Crystal  Symmetry  Case  Method  Result
Ga3ScO6(001)  No. 2  -  an ML model of the study of adsorption in HSE06 (starting from r2SCAN's structures)  energy of adsorption of OH from the Heyd–Scuseria–Ernzerhof (HSE06) functional 2.5 eV
ZnRu2Er3O2(010)  No. 63  -  ML-RPBE  ΔE_N (RPBE) 0.1 eV
TiLaC2(10-14)  No. 166  -  ML-DFT-r2SCAN  DFT-r2SCAN CO adsorption energy -2.1 eV
Ir6Ga2Zr4La3(01-16)  No. 164  -  ML-RPBE  ΔE_O (RPBE) -2.3 eV
VScC2(30-31)  No. 187  -  ML-RPBE  ΔE_N (RPBE) -1.5 eV
SrSi2Al5(103)  No. 71  -  ML-RPBE  E_ads of CH3 (RPBE) 0.5 eV
Ta2Ni5B3Ir2  P-6  (11-22) surface  ML-DFT-r2SCAN  ΔE_H* (r2SCAN) -0.9 eV
BaSrCu12O8  P3121  (01-12) surface  an ML model of the study of adsorption in HSE06 (starting from r2SCAN's structures)  H adsorption energy (HSE06) -0.2 eV